Surrogate-model predictions (not calculations):

ML-RPBE predicts that the (13-1) surface of Li4Th2AlSn3 [C2/m] has an oxygen adsorption energy calculated with the RPBE functional of -2.42 eV.
an ML model of the study of adsorption in HSE06+D4 (starting from r2SCAN's structures) predicts that the (310) surface plane of Cr5Li3 [I4/mcm] has a N* adsorption energy ΔE_ads (hybrid DFT, HSE06+D4) of -2.28 eV.
ML-RPBE gives the (131) surface plane of Sr2NpZrO6 [C2/m] a hydrogen adsorption energy calculated with the RPBE functional of -0.14 eV.
an ML model of the study of adsorption in HSE06+D4 (starting from r2SCAN's structures) gives the (10-11) surface of Sc2BiP [R-3m] an energy of adsorption of OH from the D4-corrected HSE06 hybrid functional of -1.54 eV.
ML-RPBE gives the (210) surface plane of TiSn [Pnma] a ΔE_OH* (RPBE) of -1.01 eV.
ML-r²SCAN gives the (100) surface of Ca2CoSi [Fmm2] an E_ads(H) from r2SCAN of -0.78 eV.
ML-RPBE gives the (0001) surface plane of InSi6Se8 [R-3] a ΔE_OH* (RPBE) of -0.32 eV.
ML-RPBE predicts that the (001) surface of Pr2ThS5 [Pnma] has a hydrogen adsorption energy calculated with the RPBE functional of 0.87 eV.
ML-r²SCAN predicts that the (111) surface plane of GaAlAs2 [P-4m2] has a ΔE_ads(CO) at the r²SCAN level of -0.68 eV.
ML-RPBE predicts that the (11-20) surface plane of Chevrel phase CeMo6S8 has a hydrogen adsorption energy calculated with the RPBE functional of 0.25 eV.
ML-RPBE predicts that the (0001) surface plane of NbNi3 [P63/mmc] has a ΔE_CO* (RPBE) of -1.41 eV.
an ML model of the study of adsorption in HSE06 (starting from r2SCAN's structures) predicts that the (012) surface of AgNi3Si4 [P21/m] has a hybrid-DFT (HSE06) adsorption energy for *H of -0.70 eV.